Rough figures, taken from calculations and perturbed at random

[approximate DFT-HSE06] 4H-silicon carbide in P63mc, no. 186, O-C pair (O_i–C_i): (+1/0) donor level below the conduction band = 1.35 eV
[approximate DFT-HSE06] rhombohedral lanthanum aluminate, Mg-Hf pair (Mg_Al–Hf_Al): (+2/+1) double donor level below the conduction band = 5.69 eV
[approximate DFT-HSE06] zinc-blende gallium arsenide in F-43m, no. 216, Se-O pair (Se_As–O_As) (remark: the host may rearrange around O_As–Se_As(0)): (+2/0) transition level below the conduction band = 0.44 eV
[approximate DFT-HSE06] hexagonal gallium nitride, vacancy-S pair (V_Ga–S_N) (remark: S_N–v_Ga can rearrange into a lower defect): (0/-1) acceptor level below the conduction band = 1.59 eV
[approximate DFT-HSE06] HfZrO4 (HZO) in Pc, no. 7, Ta-C pair (Ta_Hf–C_O), long-range-ordered alloy: (-1/-3) transition level below the conduction band = 0.29 eV
[approximate DFT-HSE06] sphalerite zinc telluride, P-P pair (P_Te–P_Te): (0/-2) transition level below the conduction band = 2.61 eV
[approximate DFT-HSE06] monoclinic zirconia in P21/c, no. 14, Si-La pair (Si_Zr–La_Zr) (remark: the host may rearrange around La_Zr–Si_Zr(+1)): (+1/0) donor level below the conduction band = 4.81 eV
[approximate DFT-HSE06] α-Al2O3 in R-3c, Hf on Al's site next to a vacancy of O: (+2/+1) double donor level below the conduction band = 4.73 eV
[approximate DFT-HSE06] quartz (silica) in P3221, no. 154, H-Ga pair (H_i–Ga_Si): (0/-2) transition level below the conduction band = 1.2 eV
[approximate DFT-HSE06] MgO (magnesium oxide) in Fm-3m, no. 225, oxygen divacancy (V_O–V_O): (+3/+2) triple donor level below the conduction band = 4.38 eV
[approximate DFT-HSE06] h-BN in P63/mmc, O on N's site: (0/-1) acceptor level below the conduction band = -0.07 eV
[approximate DFT-HSE06] cubic scandium oxide, N-Mg pair (N_O–Mg_Sc) (remark: Mg_Sc–N_O(+4) can rearrange into a lower defect; the host may rearrange around Mg_Sc–N_O(+4)): (+4/+3) transition level below the conduction band = 4.99 eV